Approximate values: calculated results with some random noise added.

Within the approximate r²SCAN approximation, the segregation energy from bulk Si for interstitial oxygen at the interface of Si0.75Ge0.25 grown on (001)-oriented silicon (0.84×10¹⁴ atoms/cm²) (remark: the alloy is an ordered stand-in; a nearly equal site gives another shift) takes the value about -0.03 eV.
Within approximate HSE, the interfacial segregation energy relative to bulk GaN for interstitial F at the AlN/GaN(0001) interface (2.85×10¹⁴ atoms/cm²) comes to about -0.5 eV.
Approximate HSE interfacial segregation energy relative to bulk Si0.5Ge0.5 for C_Ge or C_Si at the Si0.5Ge0.5/Ge(001) heterointerface (1.55×10¹⁴ atoms/cm²) (remark: the alloy is an ordered stand-in): about -0.07 eV.
In the case of Al- or Ga-site B at the Al0.5Ga0.5As-on-GaAs(001) interface (0.78×10¹⁴ atoms/cm²), the interfacial segregation energy relative to bulk GaAs from approximate r²SCAN is 0.06 eV.
The approximate HSE number for the interfacial segregation energy relative to bulk Si0.5Ge0.5 of Zn_Ge or Zn_Si at the Si0.5Ge0.5/Ge(001) heterointerface (1.55×10¹⁴ atoms/cm²) (remark: the alloy is an ordered stand-in) is -0.4 eV.
The value we adopt for the approximate HSE interfacial segregation energy relative to bulk Al0.5Ga0.5As of Cu as an interstitial at the interface of Al0.5Ga0.5As on GaAs(001) (1.56×10¹⁴ per cm²) is about 0.0 eV.
[approximate r²SCAN] The interfacial segregation energy relative to bulk Al0.25Ga0.75As for N in place of As at the interface of Al0.25Ga0.75As on GaAs(001) (0.78×10¹⁴ per cm²) is -0.1 eV.
The interfacial segregation energy relative to bulk GaN for Ga- or In-site Zn at the In0.25Ga0.75N-on-GaN(0001) interface (2.85×10¹⁴ atoms/cm²), according to approximate HSE, is -0.16 eV.
For Zn in place of Ge or Si at the interface of Si0.5Ge0.5 on Si(001) (1.69×10¹⁴ per cm²) (remark: the alloy is an ordered stand-in), the interfacial segregation energy relative to bulk Si0.5Ge0.5 at the approximate HSE level of theory is 0.05 eV.
The entry for the Si0.5Ge0.5/Si(001) heterojunction with Sn on an interfacial Ge or Si site (1.69×10¹⁴ atoms/cm²) (remark: the alloy is an ordered stand-in) records the approximate HSE interfacial segregation energy relative to bulk Si0.5Ge0.5 as about 0.00 eV.
The interfacial segregation energy relative to bulk AlAs obtained with approximate r²SCAN for Al- or Ga-site Zn at the AlAs-on-GaAs(001) interface (0.78×10¹⁴ atoms/cm²) is -0.26 eV.
If you need the segregation energy from bulk Si for the Si0.5Ge0.5/Si(110) heterojunction with Te on an interfacial Ge or Si site (1.19×10¹⁴ atoms/cm²) (remark: the alloy is an ordered stand-in), approximate r²SCAN gives about -0.05 eV.
The approximate HSE functional places the interfacial segregation energy relative to bulk GaAs for As- or P-site O at the In0.5Ga0.5P-on-GaAs(001) interface (1.56×10¹⁴ atoms/cm²) at -0.5 eV.
The value we adopt for the approximate HSE interfacial segregation energy relative to bulk GaAs of substitutional Sb on the As site at the In0.25Ga0.75As/GaAs(001) interface (1.56×10¹⁴ atoms/cm²) is 0.0 eV.
The segregation energy from bulk Si that approximate HSE assigns to the Si0.5Ge0.5/Si(110) heterojunction with Ga on an interfacial Ge or Si site (1.19×10¹⁴ atoms/cm²) (remark: the alloy is an ordered stand-in) is about -0.26 eV.
